{"compound": "BaTiF6(10-10) (R-3m) with a Ti5Si3(0001) (P63/mcm) overlayer", "method": "ML-r²SCAN+rVV10 with HSE06 band edges", "remark": "this method failed a lab check", "Schottky barrier height for electrons [eV]": 0.49}